At the ML-r²SCAN+rVV10 level, hexagonal Ni3Sb5Pd2 (P63/mmc) shows a bulk modulus B0 of 125 GPa.